Estimates, from a fitted model

# ML-estimated band-gap energy [electronvolts]; ML-estimated Debye θ [K]
Ba2Sb2Se3O2 is 1.74 196
Ho2Li2CO2 is 1.92 435
SnCuK2Se4 is 1.49 179
Mg2CrO5 is 2.49 527
BaCsSbSe3 is 1.91 138
In2SiO5 (space group Pnma) is 4.61 471
MnSmNaSe3 (space group Cmcm) is 1.87 213
Rb0.07Cs0.93PbI3 (space group Pnma) is 1.87 103
TlLiRb2F6 is 5.64 260
Ca1.4Mg0.6H3Cl is 3.54 484
Sc0.04Ga0.96N is 3.41 611
SnEuLi2S4 is 2.25 275
Cs2AgLa0.06Sb0.94Br6 is 2.20 140
Co0.97Ir0.03As3 is 0.37 412
Mg0.02Zn0.98Te (space group F-43m) is 2.31 223
ScCu3S3 is 1.14 324
ZrLaNaS4 (space group P4/nmm) is 2.43 259
TaScO4 (space group C2/c) is 5.12 502
Cu1.813Ag0.037Zn1.1SnS4.1 is 1.47 305
ZnYCsS3 is 3.32 232
V3ScBa3O12 is 3.17 355
Na2PdGe2S6 is 2.07 218
HfPr2TeO4 is 2.23 307
Mn2Nb2Co2O9 is 2.32 454